Estimated by a model fitted to DFT

polar orthorhombic HfO2, nearest-neighbor pair of a H_i interstitial and Si replacing an O atom; ML-predicted HSE06 (remark: shallow levels aren't counted); thermodynamic charge transition level (+5/+3) from the valence band: 2.49 eV
4H-SiC, substitutional O on the C site and a single Se atom replacing C on neighbouring sites; surrogate HSE06; fixed-charge binding energy for O_C(0) + Se_C(+2) → O_C–Se_C(+2): 1.22 eV